Neural-network predictions for known or invented materials:

[ML-HSE06] rhombohedral BiIr3S6 (#146): predicted band gap Eg = 1.36 eV
[ML-DD-RSH-CAM] orthorhombic SiO2 (#20), Al at the Si position (remark: further charges may be stable): charge-state transition level (0/-1) referenced to the VBM = 3.98 eV
[ML-r²SCAN+rVV10] Sr3Tl2Cd3Bi8 (P4mm): heat of formation = -0.40 eV per atom
[ML-r²SCAN+rVV10] tetragonal Cs2ScCuP2 (#115): average electron effective mass = 0.60 m₀